Values estimated by a neural network for known or invented materials (not calculations)

When Ba<sub>2</sub>Y<sub>3</sub>ScSe<sub>8</sub> (space group No. 71) is calculated with ML-r²SCAN+rVV10, the m<sub>h</sub> is 0.7 m0. When Sr<sub>2</sub>InPO (space group No. 11) is calculated with ML-r²SCAN+rVV10, the m<sub>h</sub> is 0.6 m0. We ran ML-r2SCAN on Sc3AlSe6 (space group Cmc21) and found that its m<sub>h</sub> is 0.7 m0. We ran ML-r²SCAN+rVV10 on KMgBO<sub>3</sub> (space group No. 198) and found that its m<sub>h</sub> is 9 m0.